All values below are estimates from a machine-learned model of what the named method would give, not calculations or measurements. Some random noise has been added.

We report the estimated HSE06 total binding energy for a vacant site bordered by one Ga and three Bi in substitutional positions in Si (Fd-3m) (remark: all defects neutral) as about 6.8 eV.
According to estimated r2SCAN, the relaxed work of separation for RuAl(110) in contact with CrB-type NbB(111) across an interface containing 3.2e14 F atoms per square centimetre (remark: not checked against measurements) equals 2.4 J/m2.
Based on estimated HSE06, the neutral-state binding energy for a complex of Pd substituting for Ga and the S interstitial at nearest-neighbour separation in Ga2O3 is estimated at 1.4 eV.
According to estimated r2SCAN+rVV10, the work of separation after relaxation for Ti2N(111) (anti-rutile structure) covered first with Cl impurities at 4.2e14 cm⁻² and then with Pb(001) (remark: this method has passed no lab check, and failed one on pairs that react) equals about 0.5 J/m².
